1. VRh3Pt12 (P4/mmm, no. 123): ML-DFT-r2SCAN crystallographic density D_x 18.9 g/cm3
2. AlBCl6 (Pcca, no. 54): ML-r²SCAN+rVV10 c_v at 298 K 0.667 J/(g K)